Neural-network predictions for possibly hypothetical materials.

ML-r2SCAN+rVV10 with HSE06 band edges run on In(001) contact to monolayer ZrNCl (remark: this method failed a lab check) finished: E_c − E_F at the interface = 0.18 eV
ML-r2SCAN run on RbAg3Cd2 intermetallic (space group P6/mmm), (10-11) surface plane finished: work function φ = 3.16 eV
an ML model of the study of a defect (r2SCAN+rVV10, against HSE06's band edges) run on Ge4SeS3 (space group P-1), point defect As_Ge (remark: further charges may be stable) finished: defect formation energy for a midgap Fermi level, minimized over the allowed atomic chemical potentials = 1.14 eV
ML-HSE06 with spin–orbit coupling run on Zn0.3125Cd0.6875S/GaAs0.9375Sb0.0625 on GaAs(110) (remark: this method failed a lab check) finished: valence-band offset (first layer minus the second layer) = -1.58 eV
ML-RPBE run on Y3CTe2 (space group Immm), (011) surface plane finished: oxygen adsorption energy calculated with the RPBE functional = -2.16 eV
ML-r2SCAN+D3 run on amorphous Se65Ge20Ga10Si5 (remark: a learned potential made the glass) finished: formation energy per atom = -0.31 eV/atom
ML-r2SCAN+U run on RaCaCrF7 (radium calcium chromium fluoride) (space group P2_1/c) finished: estimated VBM–CBM gap = 4.16 eV
an ML model of a learned potential run on amorphous Sr46Ge37Mg17 oxynitride with 23% N finished: density (d) = 4.13 g/cm^3
ML-r2SCAN+rVV10 run on RbPbBiBr6 (rubidium lead bismuth bromide) (space group P-31c) finished: elastic shear modulus = 5.4 GPa
ML-r2SCAN run on NaHoTiO4 (space group P4/nmm) finished: ion-clamped dielectric constant = 4.03
ML-r2SCAN run on Ni2GaSe3 (nickel gallium selenide) (space group Cc) finished: estimated VBM–CBM gap = 0.00 eV
ML-r2SCAN run on W62Ta22Fe16 glass (remark: a learned potential made the glass) finished: mass per unit volume = 16.58 g/cm^3